tetragonal ordered MgTe0.2Se0.8 (I-4m2) by ML-r²SCAN+rVV10 -> bulk modulus 47.6 GPa